Learned estimates of DFT results for possibly hypothetical materials

compound	symmetry	method	refractive index at 589 nm
C15H12Ti2O6	No. 2	ML-r2SCAN+rVV10 shifted to the HSE06 gap	2.02
HgCa3Cl8	No. 166	ML-r2SCAN+U+rVV10 shifted to the HSE06 gap	1.79